1. NaKTe [Pnma], Sr-for-K substitution, in the growth that favours it most: ML-r²SCAN+rVV10 with HSE06 band edges (remark: further charges may be stable) formation energy with the Fermi level at midgap -0.5 eV
2. Si0.875Ge0.125/silicon heterojunction, (001) orientation, at the in-plane lattice constant of Si0.4375Ge0.5625: ML-HSE06 with spin–orbit coupling (remark: this method failed a lab check) ΔEc (second layer relative to the first layer) -0.1 eV
3. C4H8Cl3GaO [P21/m]: ML-r²SCAN+rVV10 E_form -0.6 eV atom⁻¹
4. amorphous Sb72Ta28 oxide: ML-HSE06 (remark: a learned potential made the glass) predicted Eg including tail states 3.8 eV
5. BeHgS2 [P41212], antisite Hg on the S sublattice: ML-r²SCAN with HSE06 band edges (remark: further charges may be stable) trap level Et − Ev (0/−) 2.3 eV
6. osmium(0001) deposited on Ta-terminated tungsten carbide-type tantalum nitride (10−11): ML-r²SCAN+rVV10 (remark: this method failed a lab check) W_sep 5.2 J m-2
7. GdAg3Au2 [P4/nmm], (001) surface: ML-r²SCAN+rVV10 work function φ 4.3 eV
8. Ag3Fe2B [P21/m]: ML-r2SCAN predicted energy band gap 0.0 eV
9. ScSb [F-43m]: ML-r2SCAN bulk modulus 46 GPa
10. β-Al1.5Ga0.5O3/β-Al0.75In0.5Ga0.75O3 heterojunction, (001) orientation, at the in-plane lattice constant of β-Ga2O3: an ML model of a dielectric-dependent hybrid with spin–orbit coupling (remark: this method failed a lab check) ΔEv (first layer relative to the second layer) -0.4 eV
11. glassy B14La81Ni5: ML-r2SCAN (remark: a learned potential made the glass; the modulus is about 15% above a fully relaxed glass's) modulus of elasticity 29 GPa
12. Rb5Ca2AlP4O16 [Cc]: ML-r2SCAN hole effective mass 20 mₑ
13. NbV3Ga2 [C2/m], (110) surface: ML-r2SCAN work function φ 4.3 eV
14. CaSrO2 [P1]: ML-r²SCAN, quasi-harmonic to first order mean linear thermal expansion coefficient at room temperature from r2SCAN 12 ppm/K
15. monolayer ZrSe2 on TiC(100): ML-r²SCAN+rVV10 unrelaxed work of adhesion 0.5 J m-2
16. AlMn4SiC2 [P-6m2]: ML-r2SCAN predicted energy band gap 0.0 eV